Calculated results with some random noise added

Within approximate HSE06, the Cu interstitial with charge +1 in ZnS (zinc-blende) is found to have a long-range migration barrier (in all three dimensions) of 0.44 eV. Within approximate r2SCAN, vacancy-assisted S on P sites (with V_P) [0] in InP (F-43m) (zinc-blende) is found to have a diffusion barrier (in all three dimensions) of 2.04 eV. Within approximate r2SCAN, interstitial Zn in charge state +2 in zinc-blende BAs is found to have a migration barrier (in all three dimensions) of 1.52 eV. Li interstitial, q = +1 in cubic BN was studied in approximate HSE06, where its energy barrier for diffusion (excluding formation) (in all three dimensions) equals 1.53 eV. Within approximate r2SCAN, vacancy-assisted Ti on Be sites (with V_Be) carrying total charge 0 in wurtzite BeO is found to have a hopping barrier for long-range diffusion (within the (0 0 1) plane) of 2.02 eV. The N interstitial, q = -3 in Sc2O3 (Ia-3) (bixbyite) was studied in approximate HSE06 (remark: In r2SCAN a form with the displaced host atom further from the guest, or the host further rearranged, lies up to 0.3 eV below the lowest compact form), where its hopping barrier for long-range diffusion (in all three dimensions) equals 2.09 eV. Si_Cd–V_Cd pair, q = 0 in CdTe (F-43m) (zinc-blende) was studied in approximate r2SCAN, where its migration energy (in all three dimensions) equals 1.54 eV. Sb on interstitial sites carrying total charge 0 in WS2 (bulk 2H, unpaired electrons: 1) was studied in approximate r2SCAN (remark: r2SCAN's barrier changed by -0.34 eV from the smaller supercell to the larger, so it may not be converged in the cell's size), where its migration energy (within the (0 0 1) plane) equals 0.8 eV. Interstitial vanadium diffusion in garnet Y$_{3}$Al$_{5}$O$_{12}$ (q=+4, unpaired electrons: 1) was studied in approximate DFT-HSE06 (remark: In r2SCAN a form with the displaced host atom further from the guest, or the host further rearranged, lies up to 0.2 eV below the lowest compact form), where its three-dimensional migration energy equals 1.12 eV. Vacancy-mediated Zn diffusion in Co (P63/mmc) (hcp, on Co's site, paired with a vacancy of Co) was studied in approximate r2SCAN, where its rate-limiting migration barrier (within the (0 0 1) plane) equals 0.7 eV. Substitutional Zn on the In sublattice diffusing with a In vacancy carrying total charge -4 in In2O3 (bixbyite) was studied in approximate HSE06 (remark: The guest and the vacancy have formal charges of one sign, so they may repel, and be kept together only by the definition), where its migration enthalpy (in all three dimensions) equals 2.24 eV.